* NiGa3 (P-31m): ML-r²SCAN absorptive part of the interband relative permittivity at 1.25 eV 37.1
* Pd3Sr2Ge2 (#99): ML-r²SCAN absorptive part of the interband relative permittivity at 1.25 eV 20.8
* Al8ScSr3 (#156): ML-r²SCAN absorptive part of the interband relative permittivity at 1.25 eV 25.1
* TaBe13 (Fm-3c): ML-r²SCAN absorptive part of the interband relative permittivity at 1.25 eV 22.3
* Ni6MgP4 (#187): ML-r²SCAN absorptive part of the interband relative permittivity at 1.25 eV 23.2
* Ba4BiCu3O9 (R-3): ML-r²SCAN absorptive part of the interband relative permittivity at 1.25 eV 2.36
* La2PtSb (P21/m): ML-r²SCAN absorptive part of the interband relative permittivity at 1.25 eV 11.2
* Al2PdCo (#123): ML-r²SCAN absorptive part of the interband relative permittivity at 1.25 eV 7.4
* Cu2IrSr2 (#12): ML-r²SCAN absorptive part of the interband relative permittivity at 1.25 eV 17.0
* Ga3Ni3ZrY2 (#38): ML-r²SCAN absorptive part of the interband relative permittivity at 1.25 eV 23.0
* ordered NiHg0.5Cd0.5 (#43): ML-r²SCAN absorptive part of the interband relative permittivity at 1.25 eV 23.7
* PtInAlSc (#162): ML-r²SCAN absorptive part of the interband relative permittivity at 1.25 eV 24.6